Output of a DFT surrogate for known or invented materials (not simulated directly):

Formula	Symmetry	Case	Theory	Remark	Result
Cs3PRbSc4Te	Cmmm, No. 65	-	ML-r²SCAN	-	permittivity at 633 nm (ε2) 5.9
CdO2Sr	Pnma, No. 62	-	ML-r²SCAN	-	electron polaron binding 77 meV
Co6Cs4Na9Np6S26U3	C2/c, No. 15	fluorine substituting for sulfur	ML-r2SCAN with HSE06 band edges	further charges may be stable	transition level below conduction band (0/-1) 0.01 eV
NScV2	C2/m, No. 12	-	ML-r²SCAN	-	Debye temperature 572 K